A fitted model's guesses for real and hypothetical materials (not calculations):

According to ML-r2SCAN+rVV10, PtHfF6 in C2/m, #12 has a conduction-band effective mass along c of 2.18 mₑ.
At the ML-r²SCAN level, AuZnTaMg2 in P2/c, #13 shows an imaginary part of the interband dielectric function at 5 eV of 6.61.
According to ML-r2SCAN+rVV10, Mg6RbCs3Te8 in Fdd2, #43 has a conduction-band effective mass along c of 0.34 mₑ.
According to ML-r²SCAN, OsNd3 in Pnma, #62 has a reflectivity at 450 nm of 56.0 %.
At the ML-r2SCAN+rVV10, against HSE06's band edges level, a P_i center in ordered Sb2Se1.5S1.5 in Pmc2_1, #26 shows a deepest defect level measured from the nearest band edge of 0.67 eV.
According to ML-r2SCAN+U shifted to the HSE06 gap, CoNa5F8 in I-4, #82 has a nc(589 nm) of 1.44.
At the ML-r²SCAN level, ZnMg3Sc in P2_1/m, #11 shows an imaginary part of the interband dielectric function at 2 eV of 19.6.
According to ML-r²SCAN, Re3InMgTb2C2 in P4/mmm, #123 has a ρ0λ along the best axis of 16.4 ×10⁻¹⁶ Ω m².
According to ML-r²SCAN, In5As3 in I4/mcm has an average phonon frequency ⟨ω⟩ of 96 cm-1.
According to ML-r2SCAN+rVV10 with HSE06 band edges, a LaTe(100) [Fm-3m] contact on YAlO3(001) [Pnma] (remark: this method failed a lab check) has a φBp of 4.89 eV.
According to ML-r²SCAN, ZrAl7La2 in I4/mmm has an unscreened intraband plasma energy of 3.79 eV.
According to ML-r²SCAN, Ga3InPt4Y2 in P-4m2, #115 has a ρ·λ of 14.6 ×10⁻¹⁶ Ω m².
At the ML-HSE06 level, Y2V4SiW2O16 in P1, #1 shows an electronic polarizability volume of 39.8 Å³ per formula unit.
According to ML-r²SCAN, SnZrLaC in P6_3mc, #186 has a real dielectric function ε1(633 nm) of 1.8.
According to ML-r2SCAN+rVV10, YBr3O in P1 has a Debye characteristic temperature from the first moment of the phonon spectrum of 332 K.
At the ML-r²SCAN level, Al3Mn4 in I4/mmm, #139 shows an imaginary part of the interband dielectric function at 3 eV of 15.3.